Estimates, from a fitted model

For each compound: ML-estimated energy gap [eV]; ML-estimated bulk modulus B [GPa]; ML-estimated Debye temperature [K]; ML-estimated formation enthalpy [eV/at.]; ML-estimated mean atomic volume [Å³]
LiZn1.95Hg0.05AlS4 3.94 63 360 -1.25 19.8
LuV2BiO8 2.59 118 340 -2.52 13.5
BaSmAgPtS5 1.56 60 230 -1.35 23
TbNb2BiO8 3.42 136 370 -2.79 13.2
Tb0.95Y0.05N 1.47 171 460 -1.84 15.0
Sr3N2 0.99 61 290 -0.70 23
Sn0.5Ge0.5Se 0.95 37.4 200 -0.38 25
TaBS4 2.03 41.8 280 -0.82 19.2
NiH5C8Se5 1.58 13.5 200 0.20 15.7
As3CrS6 1.34 20.2 240 -0.34 22
As2O8Sn3 3.20 44.9 290 -1.66 14.9
Na2MnGe2S6 2.44 30.3 240 -0.86 23
Gd9Dy3Ga4O24 5.31 148 400 -3.45 13.7
Na2CdGe1.7Sn0.3S6 2.71 26.1 220 -0.81 24
Rb3Nb9(SO8)4 3.35 56 350 -2.40 14.9
Zn2In2Te5 1.55 32.9 180 -0.48 32
Ce2SeO2 2.27 93 310 -3.43 19.8
NaTe3Co6BiO13 2.48 87 350 -1.30 13.1
RbNbS2O7 3.77 23.6 280 -1.98 15.7
Ba3La2(PS4)4 3.57 34.6 250 -1.43 25
Al0.64Tl0.013In0.117Ga0.23N 4.05 186 700 -1.19 11.3
ScSeI 2.19 23.6 190 -1.70 30
Al3Ni3Ge6PO22 4.55 114 520 -2.21 12.2
Y4.98Er0.02GeTe5 0.58 49.6 240 -1.52 30